Surrogate-model predictions

At the surrogate HSE06 level, a complex of a carbon substitutional on oxygen and a tungsten substitutional on hafnium in polar orthorhombic HfO2 (Pca21) (remark: shallow levels aren't counted) shows a transition level below conduction band (+6/+4) of 3.71 eV.
According to ML-estimated HSE06, C on Al's site next to I on O's site in alpha-Al2O3 (R-3c) (remark: shallow levels aren't counted) has a transition level below conduction band (0/-2) of 2.66 eV.